Estimates for ideal, clean interfaces

Calculations on Fm-3m Au(110) on I4/mmm PbF4(001) with surrogate r2SCAN+rVV10 (remark: this method failed a lab check: work of separation) yield a work of separation per unit area of 0.92 J/m².

With surrogate r2SCAN+rVV10, we obtain for RuSi (100) on a MgSe2 (100) substrate a work of separation per unit area of 1.54 J/m².

With surrogate r2SCAN+rVV10, we obtain for CaO (001) (rock salt type) with a La (001) overlayer (remark: this method failed a lab check: a work of adhesion's change between two substrates) an interface separation energy of 0.7 J/m².

With surrogate r2SCAN+rVV10, we obtain for AlGa3N4 (010) [wurtzite (11-20)] on a WO3 (001) substrate a work of separation per unit area of 0.94 J/m².

Calculations on Cr (110) on a Ta2C (10-10) substrate with surrogate r2SCAN+rVV10 yield a work of separation per unit area of 5.43 J/m².

Calculations on CaCN2 (11-20) on a RuSb2 (010) substrate with surrogate r2SCAN+rVV10 yield a work of separation per unit area of 0.45 J/m².

Calculations on R-3m As(0001) on P4/nmm CuMnAs(001) with surrogate r2SCAN+rVV10 yield a work of separation per unit area of 1.39 J/m².

With surrogate r2SCAN+rVV10, we obtain for NbSi2 (10-10) on a NbC (100) substrate a work of separation per unit area of 2.4 J/m².

With surrogate r2SCAN+rVV10, we obtain for BiPO4 (10-10) on a CaZn2As2 (0001) substrate a work of separation per unit area of 0.53 J/m².

With surrogate r2SCAN+rVV10, we obtain for NiAl (110) on a LuS (100) substrate a work of separation per unit area of 1.83 J/m².

With surrogate r2SCAN+rVV10, we obtain for MgO (110) (rock salt type) with a Ce (001) overlayer (remark: this method failed a lab check: a work of adhesion's change between two substrates) an interface separation energy of 2.16 J/m².

With surrogate r2SCAN+rVV10, we obtain for PtSb (10-11) on a TaSe3 (10-1) substrate a work of separation per unit area of 0.6 J/m².

Calculations on Ta2C (01-11) on a cubic CdS (100) substrate with surrogate r2SCAN+rVV10 (remark: this method failed a lab check: work of separation) yield a work of separation per unit area of 2.41 J/m².

Calculations on Fe (111) on a WN (10-10) substrate with surrogate r2SCAN+rVV10 yield a work of separation per unit area of 2.94 J/m².

With surrogate r2SCAN+rVV10, we obtain for HfO2 (101) (tetragonal zirconia structure) with a Pb (111) overlayer (remark: this method failed a lab check: a work of adhesion's change between two substrates) an interface separation energy of 0.47 J/m².

Calculations on Ba2NF (0001) on a MoSe2 (0001) substrate with surrogate r2SCAN+rVV10 yield a work of separation per unit area of 0.37 J/m².

With surrogate r2SCAN+rVV10, we obtain for Rh (111) on a Li2Te (110) substrate (remark: this method failed a lab check: work of separation) a work of separation per unit area of 1.41 J/m².

With surrogate r2SCAN+rVV10, we obtain for WSi2 (110) on a TiIr3 (110) substrate a work of separation per unit area of 5.17 J/m².

Calculations on SrGa4 (101) on a SrS2 (112) substrate with surrogate r2SCAN+rVV10 (remark: this method failed a lab check: work of separation) yield a work of separation per unit area of 1.4 J/m².

Calculations on TiGe2 (010) on a Cs2TeBr6 (111) substrate with surrogate r2SCAN+rVV10 (remark: this method failed a lab check: work of separation) yield a work of separation per unit area of 0.45 J/m².

Calculations on Fd-3m LiGa(111) on R-3m PtTe(0001) with surrogate r2SCAN+rVV10 yield a work of separation per unit area of 0.83 J/m².

Calculations on Li3Sb (100) on a CaWO4 (001) substrate with surrogate r2SCAN+rVV10 yield a work of separation per unit area of 0.86 J/m².

With surrogate r2SCAN+rVV10, we obtain for Im-3m K(100) on P4/nmm LaCuOSe(100) (remark: this method failed a lab check: work of separation) a work of separation per unit area of 0.6 J/m².

With surrogate r2SCAN+rVV10, we obtain for PtSe2 (0001) on a Mg2Si (110) substrate (remark: this method failed a lab check: work of separation) a work of separation per unit area of 0.63 J/m².